ML-DFT (r2SCAN) gives LiIn3O5 (Pnma) an effective mass of electrons of 0.262 m_0. ML-DFT (r2SCAN) gives Na6TlIrO6 (R-3m) an effective mass of electrons of 7.3 m_0. ML-r2SCAN+rVV10 gives C8H20N2O4 (P-1) an effective mass of electrons of 3.5 m_0. ML-r2SCAN+rVV10 predicts that Cs3VO3Se (P21/m) has an effective mass of electrons of 5.4 m_0. ML-DFT (r2SCAN) gives Rb2KP (F-43m) an effective mass of electrons of 0.204 m_0. ML-r2SCAN+rVV10 predicts that MgZn4S5 (R3m) has an effective mass of electrons of 0.220 m_0. ML-HSE06 with spin-orbit coupling where it matters, over all directions gives BiMgCaBO6 (R3) an effective mass of electrons of 0.63 m_0. ML-r2SCAN+rVV10 gives SrBi2PtSe6 (Cmcm) an effective mass of electrons of 0.35 m_0. ML-r2SCAN+U predicts that FeZrF7 (P21) has an effective mass of electrons of 38 m_0. ML-DFT (r2SCAN) gives NaHfO(SbO4) (Ima2) an effective mass of electrons of 0.50 m_0. ML-DFT (r2SCAN) gives Li3TlIn2S6 (C2/m) an effective mass of electrons of 0.52 m_0. ML-r2SCAN+rVV10 gives In2AlBSe6 (C2/c) an effective mass of electrons of 0.34 m_0. ML-r2SCAN+rVV10 predicts that BaCd2AsN (P3m1) has an effective mass of electrons of 0.095 m_0. ML-r2SCAN+rVV10 predicts that NiAu(CN)4 (Cmcm) has an effective mass of electrons of 3.7 m_0. ML-r2SCAN+rVV10 predicts that Zn3PCl3 (Pm) has an effective mass of electrons of 0.31 m_0. ML-r2SCAN+rVV10 gives Cs8Pb7HgBr24 (P-1) an effective mass of electrons of 0.75 m_0. ML-DFT (r2SCAN) predicts that La3CuO6 (P-1) has an effective mass of electrons of 3.0 m_0. ML-r2SCAN+rVV10 predicts that ordered Ba2NI0.2Cl0.8 (R-3m) has an effective mass of electrons of 0.71 m_0. ML-r2SCAN+rVV10 gives C13H17FO2 (C2) an effective mass of electrons of 6.6 m_0. ML-r2SCAN+U predicts that CaCo(SO3)2 (Pnma) has an effective mass of electrons of 24.4 m_0. ML-DFT (r2SCAN) gives lithium niobate (LiNbO3) (R3m) an effective mass of electrons of 1.21 m_0. ML-DFT (r2SCAN) gives Rb3Ca2AsO6 (C2/m) an effective mass of electrons of 0.46 m_0. ML-DFT (r2SCAN) gives LuZr2NbO8 (C2) an effective mass of electrons of 4.1 m_0. ML-r2SCAN+rVV10 predicts that CaGa2Si2As2 (P-3m1) has an effective mass of electrons of 0.30 m_0.